Machine-learning estimates, not calculations

zinc-blende InP, complex of P substituting for In and substitutional Ti on the In sublattice by ML-estimated HSE06 → association energy for P_In(0) + Ti_In(0) → P_In–Ti_In(0) 0.31 eV
α-Al2O3, Be_Al-Be_Al complex by surrogate HSE06 → binding energy (positive if they attract) (Be_Al(-1) + Be_Al(0) → Be_Al–Be_Al(-1)) 0.37 eV
crystalline InGaZnO4, with Ga and Zn ordered in rows, Mg on the Zn sublattice next to Sr occupying one Zn site by ML-estimated HSE06 → fixed-charge binding energy for Mg_Zn(0) + Sr_Zn(+1) → Mg_Zn–Sr_Zn(+1) 0.06 eV
3C-SiC (F-43m), single Zn atom replacing C directly beside Be occupying one Si site by surrogate HSE06 → binding energy (positive if they attract) (between neutral defects) 3.12 eV